Estimated by a model fitted to DFT

estimated HSE06 run on monoclinic ZrO2 (space group P21/c), Mg on Zr's site next to interstitial N finished: binding energy E_b (Mg_Zr^× + N_i^••• ⇌ (Mg_Zr-N_i)^•••, positive if bound) = 1.88 eV
estimated HSE06 run on β-Ga2O3 (space group C2/m), V_Ga–W_Ga finished: binding energy E_b (W_Ga^••• + V_Ga′ ⇌ (W_Ga-V_Ga)^••, positive if bound) = 2 eV
surrogate HSE06 run on monoclinic HfO2, N_O–Lu_Hf finished: binding energy E_b (Lu_Hf′ + N_O^•• ⇌ (Lu_Hf-N_O)^•, positive if bound) = 0.68 eV
surrogate HSE06 run on 2H-MoS2, N_i–F_S finished: binding energy E_b (neutral defects, positive if bound) = 1.32 eV
ML-estimated HSE06 run on β-Si3N4, Nb_Si–Al_Si finished: binding energy E_b (neutral defects, positive if bound) = 3.27 eV
estimated HSE06 run on ZnTe, V_Zn–Sn_Zn finished: binding energy E_b (Fermi level at the valence band maximum, positive if bound) = 0.52 eV
ML-estimated HSE06 run on AlN, Be_i–Ag_Al finished: binding energy E_b (Ag_Al′′ + Be_i^× ⇌ (Ag_Al-Be_i)′′, positive if bound) = 0.68 eV
ML-predicted HSE06 run on 3C-SiC, F_i–Ba_Si finished: binding energy E_b (Ba_Si′ + F_i′ ⇌ (Ba_Si-F_i)′′, positive if bound) = 0.82 eV
ML-predicted HSE06 run on GaAs, C_i–Te_As finished: binding energy E_b (Te_As^• + C_i′ + e⁻ ⇌ (Te_As-C_i)′, positive if bound) = 0.64 eV
ML-predicted HSE06 run on ordered Hf0.5Zr0.5O2 (space group Pc), Li_Zr–C_O, compositionally ordered alloy finished: binding energy E_b (C_O^× + Li_Zr′′′ ⇌ (C_O-Li_Zr)′′′, positive if bound) = 0.57 eV
ML-HSE06 run on bixbyite Y2O3, C_i–Sn_Y finished: binding energy E_b (Sn_Y′ + C_i′′ ⇌ (Sn_Y-C_i)′′′, positive if bound) = 0.34 eV
surrogate HSE06 run on hexagonal BN, V_B–N_B finished: binding energy E_b (N_B^• + V_B′ ⇌ (N_B-V_B)^×, positive if bound) = 2.49 eV
surrogate HSE06 run on theta-Al2O3, F_i–Be_Al finished: binding energy E_b (neutral defects, positive if bound) = 1.26 eV
surrogate HSE06 run on wurtzite GaN (space group P63mc), Al on Ga's site next to W on Ga's site finished: binding energy E_b (neutral defects, positive if bound) = -0.01 eV
ML-predicted HSE06 run on α-quartz SiO2 (space group P3221), Br on O's site next to Sr on Si's site finished: binding energy E_b (Fermi level at the valence band maximum, positive if bound) = 1.35 eV
surrogate HSE06 run on C (space group Fd-3m), interstitial Li next to interstitial vanadium (V, which isn't a vacancy) finished: binding energy E_b (Li_i^• + vanadium_i^•• ⇌ (Li_i-vanadium_i)^•••, positive if bound) = -1 eV
ML-estimated HSE06 run on CuAu-I ordered InGaAs2 (space group P-4m2), Sn on In's site next to interstitial Li, an ordered alloy finished: binding energy E_b (Sn_In^• + Li_i^• ⇌ (Sn_In-Li_i)^••, positive if bound) = -0.35 eV
estimated HSE06 run on fluorite CeO2, Na_Ce–F_O finished: binding energy E_b (F_O^• + Na_Ce′ ⇌ (F_O-Na_Ce)^×, positive if bound) = 0.64 eV
ML-estimated HSE06 run on ZnGaInO4 (space group P2/m), W_Zn–K_Ga, compositionally ordered alloy finished: binding energy E_b (K_Ga′′ + W_Zn^••• ⇌ (K_Ga-W_Zn)^•, positive if bound) = 1.93 eV
ML-estimated HSE06 run on Si2N2O (space group Cmc2_1), Ni_i–Be_Si finished: binding energy E_b (Be_Si′′ + Ni_i^× ⇌ (Be_Si-Ni_i)′′, positive if bound) = 0.46 eV
estimated HSE06 run on diamond cubic Si (space group Fd-3m), Ag on Si's site next to interstitial Co finished: binding energy E_b (Fermi level at the valence band maximum, positive if bound) = 0.54 eV
estimated HSE06 run on CaF2 (space group Fm-3m), Si on F's site next to interstitial F finished: binding energy E_b (neutral defects, positive if bound) = 5.26 eV
estimated HSE06 run on zinc-blende SiGe (space group F-43m), vacancy of Ge next to interstitial Fe, an ordered alloy finished: binding energy E_b (Fermi level in the middle of the gap, positive if bound) = 1.92 eV
ML-predicted HSE06 run on 2H-WSe2, Re_W–Be_W finished: binding energy E_b (Be_W′′′ + Re_W^× ⇌ (Be_W-Re_W)′′′, positive if bound) = 1.12 eV
surrogate HSE06 run on cubic Sc2O3, C_i–P_Sc finished: binding energy E_b (neutral defects, positive if bound) = 3.2 eV
ML-estimated HSE06 run on AlAs, Cl_i–Re_Al finished: binding energy E_b (Re_Al^• + Cl_i^• ⇌ (Re_Al-Cl_i)^••, positive if bound) = 0.2 eV
estimated HSE06 run on wurtzite ZnO (space group P63mc), C on O's site next to Mg on Zn's site finished: binding energy E_b (C_O^•••• + Mg_Zn^× ⇌ (C_O-Mg_Zn)^••••, positive if bound) = 0.02 eV
ML-predicted HSE06 run on c-In2O3, Be_i–Se_O finished: binding energy E_b (neutral defects, positive if bound) = 0.08 eV
surrogate HSE06 run on zircon-type HfSiO4, Se_O–Sc_Si finished: binding energy E_b (Sc_Si′ + Se_O^•• ⇌ (Sc_Si-Se_O)^•, positive if bound) = 1.86 eV
ML-predicted HSE06 run on CdTe, V_Te–C_Cd finished: binding energy E_b (C_Cd^× + V_Te^× ⇌ (C_Cd-V_Te)^×, positive if bound) = 0.86 eV
estimated HSE06 run on anatase (TiO2), H_i–C_O finished: binding energy E_b (C_O^•••• + H_i^• ⇌ (C_O-H_i)^•••••, positive if bound) = 0.03 eV
surrogate HSE06 run on 2H-WS2 (space group P6_3/mmc), Ta_W–Si_W finished: binding energy E_b (Si_W′′ + Ta_W′ ⇌ (Si_W-Ta_W)′′′, positive if bound) = -1.01 eV